{"compound": "Y3Pt4Al4", "space_group": "Immm", "method": "ML-r2SCAN meta-GGA", "predicted energy gap [eV]": 0.00}
{"compound": "Sr2La2Bi3", "space_group": "I213", "method": "ML-r2SCAN+rVV10", "predicted energy gap [eV]": 0.00}
{"compound": "Ta4Nb8Ge3Ru10Pt5", "space_group": "P-1", "method": "ML-r2SCAN meta-GGA", "predicted energy gap [eV]": 0.00}
{"compound": "Be5Zn6Cd5Te20Pd4", "space_group": "Pban", "method": "ML-r2SCAN+rVV10", "predicted energy gap [eV]": 0.57}
{"compound": "SrPtCuGa5", "space_group": "I4/mmm", "method": "ML-r2SCAN meta-GGA", "predicted energy gap [eV]": 0.00}
{"compound": "Pd3PtGe4", "space_group": "Pm", "method": "ML-r2SCAN meta-GGA", "predicted energy gap [eV]": 0.00}
{"compound": "FeSb2P4O13", "space_group": "C2/m", "method": "ML-r2SCAN meta-GGA", "predicted energy gap [eV]": 1.17}
{"compound": "SrIrO4", "space_group": "P-1", "method": "ML-r2SCAN meta-GGA", "predicted energy gap [eV]": 0.66}
{"compound": "Hf6Zr3AlIr9Au", "space_group": "Cmmm", "method": "ML-r2SCAN meta-GGA", "predicted energy gap [eV]": 0.00}
{"compound": "rubidium hexacyanocobaltate(III)", "space_group": "P21/c", "method": "ML-r2SCAN meta-GGA", "predicted energy gap [eV]": 5.05}
{"compound": "Na2Sn2O3", "space_group": "C2/m", "method": "ML-r2SCAN+rVV10", "predicted energy gap [eV]": 1.33}
{"compound": "ordered Ac2Se1.5S1.5", "space_group": "R3m", "method": "ML-r2SCAN+D4", "predicted energy gap [eV]": 2.49}